Properties predicted by machine learning for real and hypothetical materials (not first-principles results)

YAl3O6 (P21/m), (30-1) surface / ML-r²SCAN+rVV10 / VBM depth below vacuum: 6.83 eV
FNb<sub>2</sub>O<sub>6</sub>Y(110) slab (Imma) / ML-r²SCAN / VBM depth below vacuum: 7.37 eV